Predictions of a model fitted to DFT for materials that may not exist

With ML-r2SCAN, we obtain for the strontium titanium germanide SrTiGe4 [I-4m2, #119] a θD of 317 K.
With ML-r2SCAN, we obtain for As2S4Yb [Pnma, #62] a θD of 213 K.
Calculations on intermetallic Ca2Sc2Al [P4/mbm, #127] with ML-r2SCAN yield a θD of 351 K.
Calculations on C4H12N6O4S2 [C2/c, #15] with ML-r²SCAN+rVV10 yield a θD of 342 K.
With ML-r2SCAN, we obtain for C6Cs2N9Na [P6_3/m, #176] a θD of 204 K.
Calculations on the potassium holmium telluride KHoTe4 [P4/nbm, #125] with ML-r²SCAN+rVV10 yield a θD of 190 K.
Calculations on AgBi2Pd3Pt6 [P422] with ML-r2SCAN yield a θD of 197 K.
With ML-r2SCAN, we obtain for Al2CLaNO [R-3m, #166] a θD of 653 K.
With ML-r²SCAN+rVV10, we obtain for intermetallic Ra2RhPdGa4 [Amm2, #38] a θD of 199 K.
With ML-r2SCAN, we obtain for LaAu2(SeO4)4 [C2/m] a θD of 268 K.
Calculations on intermetallic Ga3AgIn2 [P4/mmm, #123] with ML-r2SCAN yield a θD of 125 K.
Calculations on AlBrZn [Imm2, #44] with ML-r2SCAN yield a θD of 197 K.
Calculations on the strontium lanthanum zinc silicide Sr2La4Zn6Si [I4_1md, #109] with ML-r2SCAN yield a θD of 223 K.
Calculations on Cu4Pd24Te3Y [Pm, #6] with ML-r2SCAN yield a θD of 251 K.
Calculations on BaO4PtSe4V2 [C2, #5] with ML-r2SCAN yield a θD of 216 K.
With ML-r²SCAN+rVV10, we obtain for CrGeSe4 [C2/m, #12] a θD of 216 K.